{"compound": "C16H12N2O6Mg", "space_group": "P-1", "method": "ML-r2SCAN+rVV10", "minimum lattice thermal conductivity [W m-1 K-1]": 1.1}
{"compound": "AgPdGaO4", "space_group": "Imma", "method": "ML-DFT (r2SCAN)", "minimum lattice thermal conductivity [W m-1 K-1]": 1.1}
{"compound": "BaTlON", "space_group": "Pca21", "method": "ML-DFT (r2SCAN)", "minimum lattice thermal conductivity [W m-1 K-1]": 0.48}
{"compound": "SrNb2Al", "space_group": "Cmcm", "method": "ML-DFT (r2SCAN)", "remark": "probably metallic, and in good metals electrons carry most of the heat", "minimum lattice thermal conductivity [W m-1 K-1]": 0.60}
{"compound": "SrCaLaCuAu", "space_group": "P4/mbm", "method": "ML-DFT (r2SCAN)", "remark": "probably metallic, and in good metals electrons carry most of the heat", "minimum lattice thermal conductivity [W m-1 K-1]": 0.36}
{"compound": "ZrNb3Sn2Ge3Pd", "space_group": "R3m", "method": "ML-DFT (r2SCAN)", "remark": "probably metallic, and in good metals electrons carry most of the heat", "minimum lattice thermal conductivity [W m-1 K-1]": 0.79}
{"compound": "TaAg", "space_group": "Pm-3m", "method": "ML-DFT (r2SCAN)", "remark": "probably metallic, and in good metals electrons carry most of the heat", "minimum lattice thermal conductivity [W m-1 K-1]": 0.66}
{"compound": "TeBe13", "space_group": "Cm", "method": "ML-DFT (r2SCAN)", "remark": "probably metallic, and in good metals electrons carry most of the heat", "minimum lattice thermal conductivity [W m-1 K-1]": 2.4}